Properties predicted by machine learning for materials that may not exist:

We ran ML-r2SCAN+U on MgTaFeNiO3F6 (P-1) and found that its ΔE to next CB (same spin) is 0.03 eV. When Rb2Sr2UO6 (C2/m) is calculated with ML-DFT (r2SCAN), the ΔE to next CB (same spin) is 0.19 eV. We ran ML-r2SCAN+U on Co6O5F7 (P1) and found that its ΔE to next CB (same spin) is 0.12 eV. When Pr6CoBr10 (P-1) is calculated with ML-r2SCAN+rVV10, the ΔE to next CB (same spin) is 0.20 eV.